Machine-learning estimates, not calculations

C (space group Fd$\bar{3}$m), Mn-N pair (Mn$_{\mathrm{i}}$–N$_{\mathrm{C}}$) by estimated HSE06 (remark: shallow levels aren't counted) => trap level E$_t$ − E$_v$ (+1/0) 3.23 eV
zinc-blende AlAs (space group F-43m), Si on Al's site next to Sr on Al's site by estimated HSE06 (remark: shallow levels aren't counted) => trap level E$_t$ − E$_v$ (+1/0) 0.25 eV
monoclinic HfO$_2$, S-B pair (SO–BHf) by estimated HSE06 (remark: shallow levels aren't counted) => trap level E$_t$ − E$_v$ (-1/-2) 5.5 eV
quartz-type GeO$_2$, Fe-W pair (Fe$_{\mathrm{i}}$–W$_{\mathrm{Ge}}$) by surrogate HSE06 (remark: shallow levels aren't counted) => trap level E$_t$ − E$_v$ (+4/+3) 1.02 eV
θ-Al$_2$O$_3$ (space group C2/m), Ga-As pair (GaAl–AsO) by ML-HSE06 (remark: shallow levels aren't counted) => trap level E$_t$ − E$_v$ (+1/0) 2.35 eV
ordered Hf$_{0.5}$Zr$_{0.5}$O$_2$ (space group Pc), O-Mg pair (O$_{\mathrm{i}}$–Mg$_{\mathrm{Zr}}$), alloy in an ordered configuration by ML-HSE06 (remark: shallow levels aren't counted) => trap level E$_t$ − E$_v$ (+1/0) 0.86 eV
HfSiO$_4$ (space group I4$_1$/amd), Se-Ge pair (SeO–GeSi) by ML-estimated HSE06 (remark: shallow levels aren't counted) => trap level E$_t$ − E$_v$ (0/-2) 5.62 eV
c-In$_2$O$_3$, Be-Ba pair (BeIn–BaIn) by surrogate HSE06 (remark: shallow levels aren't counted) => trap level E$_t$ − E$_v$ (-1/-2) 1.84 eV
molybdenite (MoS$_2$) (space group P6$_3$/mmc), O-Ga pair (OS–GaMo) by ML-HSE06 (remark: shallow levels aren't counted) => trap level E$_t$ − E$_v$ (0/-1) 0.18 eV
baddeleyite (ZrO$_2$), Y-W pair (YZr–WZr) by estimated HSE06 (remark: shallow levels aren't counted) => trap level E$_t$ − E$_v$ (0/-1) 3.74 eV
Si-I, complex of an interstitial Cu atom and a vanadium substitutional by ML-HSE06 (remark: shallow levels aren't counted) => trap level E$_t$ − E$_v$ (+1/0) 0.47 eV
α-quartz SiO$_2$ (space group P3$_2$21), Se-Al pair (SeO–AlSi) by surrogate HSE06 (remark: shallow levels aren't counted) => trap level E$_t$ − E$_v$ (+2/+1) 0.96 eV
cubic Y2O3 (space group Ia-3), C on O's site next to W on Y's site by ML-estimated HSE06 (remark: shallow levels aren't counted) => trap level E$_t$ − E$_v$ (+5/+3) 2.08 eV
4H-SiC (space group P6$_3$mc), K-B pair (KSi–BSi) by estimated HSE06 (remark: shallow levels aren't counted) => trap level E$_t$ − E$_v$ (-1/-2) 1.55 eV
hexagonal La2O3 (space group P-3m1), Ge on La's site next to interstitial Fe by ML-predicted HSE06 (remark: shallow levels aren't counted) => trap level E$_t$ − E$_v$ (0/-1) 3.63 eV
h-BN (space group P6$_3$/mmc), vacancy-La pair (VB–LaB) by estimated HSE06 (remark: shallow levels aren't counted) => trap level E$_t$ − E$_v$ (-1/-2) 4.03 eV